{"formula": "CaAs4", "sg": "P41212", "case": "Te on As's site, in the growth that favours it most", "xc": "ML-r²SCAN with HSE06 band edges", "remark": "further charges may be stable", "formation energy with Fermi level at valence band top (charge 0) [eV]": 1.63}
{"formula": "Sr₇Zr(BO₃)₆", "sg": "R3̄", "case": "B vacancy (V_B), at the allowed chemical potentials that minimize its formation energy", "xc": "ML-r²SCAN with HSE06 band edges", "remark": "further charges may be stable", "formation energy with Fermi level at valence band top (charge 0) [eV]": 3.45}
{"formula": "La₂O₃", "sg": "P2₁/c", "case": "O vacancy (V_O), at the allowed chemical potentials that minimize its formation energy", "xc": "ML-r²SCAN with HSE06 band edges", "remark": "further charges may be stable", "formation energy with Fermi level at valence band top (charge 0) [eV]": 0.80}
{"formula": "Ag₂ZnGeTe₃Se", "sg": "Cm", "case": "substitutional Li impurity at the Zn site (Li_Zn), at the allowed chemical potentials that minimize its formation energy", "xc": "ML-r²SCAN+rVV10 with HSE06 band edges", "remark": "further charges may be stable", "formation energy with Fermi level at valence band top (charge 0) [eV]": 0.41}
{"formula": "SiS₂", "sg": "Ibam", "case": "substitutional Ti impurity at the Si site (Ti_Si), at the allowed chemical potentials that minimize its formation energy", "xc": "ML-r²SCAN+rVV10 with HSE06 band edges", "remark": "further charges may be stable", "formation energy with Fermi level at valence band top (charge 0) [eV]": 0.91}
{"formula": "HfOS", "sg": "P2₁3", "case": "substitutional Br impurity at the O site (Br_O), at the allowed chemical potentials that minimize its formation energy", "xc": "ML-r²SCAN with HSE06 band edges", "remark": "further charges may be stable", "formation energy with Fermi level at valence band top (charge 0) [eV]": 3.95}
{"formula": "ordered BeSnAs₁.₅P₀.₅", "sg": "C2", "case": "substitutional Al impurity at the Sn site (Al_Sn), at the allowed chemical potentials that minimize its formation energy", "xc": "ML-r²SCAN with HSE06 band edges", "remark": "further charges may be stable", "formation energy with Fermi level at valence band top (charge 0) [eV]": 0.68}
{"formula": "trirutile ZnSb₂O₆", "case": "substitutional Cl impurity at the O site (Cl_O), at the allowed chemical potentials that minimize its formation energy", "xc": "ML-r²SCAN with HSE06 band edges", "remark": "further charges may be stable", "formation energy with Fermi level at valence band top (charge 0) [eV]": 2.90}
{"formula": "CdAl₄As₄S", "sg": "R3m", "case": "substitutional Pd impurity at the Cd site (Pd_Cd), at the allowed chemical potentials that minimize its formation energy", "xc": "ML-r²SCAN with HSE06 band edges", "remark": "further charges may be stable", "formation energy with Fermi level at valence band top (charge 0) [eV]": 1.61}
{"formula": "ScAuSn", "sg": "F4̄3m", "case": "substitutional Tm impurity at the Au site (Tm_Au), at the allowed chemical potentials that minimize its formation energy", "xc": "ML-r²SCAN with HSE06 band edges", "remark": "further charges may be stable", "formation energy with Fermi level at valence band top (charge 0) [eV]": 3.58}
{"formula": "Rb₂O", "sg": "Pn3̄m", "case": "H interstitial defect (Hᵢ), at the allowed chemical potentials that minimize its formation energy", "xc": "ML-r²SCAN with HSE06 band edges", "remark": "further charges may be stable", "formation energy with Fermi level at valence band top (charge 0) [eV]": 1.38}
{"formula": "K₂Ti₆O₁₃", "sg": "C2/m", "case": "substitutional Cl impurity at the O site (Cl_O), at the allowed chemical potentials that minimize its formation energy", "xc": "ML-r²SCAN with HSE06 band edges", "remark": "further charges may be stable", "formation energy with Fermi level at valence band top (charge 0) [eV]": 1.90}
{"formula": "Cu₂ZrTe₃", "sg": "C2/m", "case": "substitutional P impurity at the Te site (P_Te), at the allowed chemical potentials that minimize its formation energy", "xc": "ML-r²SCAN+rVV10 with HSE06 band edges", "remark": "further charges may be stable", "formation energy with Fermi level at valence band top (charge 0) [eV]": 0.79}
{"formula": "BaSe₃", "sg": "P4̄2₁m", "case": "substitutional As impurity at the Se site (As_Se), at the allowed chemical potentials that minimize its formation energy", "xc": "ML-r²SCAN+rVV10 with HSE06 band edges", "remark": "further charges may be stable", "formation energy with Fermi level at valence band top (charge 0) [eV]": 0.93}
{"formula": "K₂CdSiSe₄", "sg": "Pmn2₁", "case": "Si vacancy (V_Si), at the allowed chemical potentials that minimize its formation energy", "xc": "ML-r²SCAN+rVV10 with HSE06 band edges", "remark": "further charges may be stable", "formation energy with Fermi level at valence band top (charge 0) [eV]": 1.69}
{"formula": "SrCa₄P₈", "sg": "C2/m", "case": "substitutional O impurity at the P site (O_P), at the allowed chemical potentials that minimize its formation energy", "xc": "ML-r²SCAN with HSE06 band edges", "remark": "further charges may be stable", "formation energy with Fermi level at valence band top (charge 0) [eV]": 2.05}